Machine-learning estimates, not calculations

{"formula": "cubic GaP", "case": "complex of an extra, interstitial hydrogen atom and a potassium atom at an interstitial site", "xc": "surrogate HSE06", "remark": "shallow levels aren't counted", "E_C − ε(+2/0) [eV]": 1.44}
{"formula": "diamond cubic Si", "sg": "Fd-3m", "case": "1NN complex of F at an interstitial site with Co at an interstitial site", "xc": "surrogate HSE06", "remark": "shallow levels aren't counted", "energy of the +2/0 transition below the conduction band bottom [eV]": 0.88}